Output of a DFT surrogate for materials that may not exist:

| crystal | space group | system | method | remark | defect formation enthalpy with the Fermi energy at midgap [eV] |
|---|---|---|---|---|---|
| TaScO4 | P2/c | Zr incorporated on the Sc sublattice, at the allowed chemical potentials that minimize its formation energy | ML-r2SCAN with HSE06 band edges | further charges may be stable | -1.43 |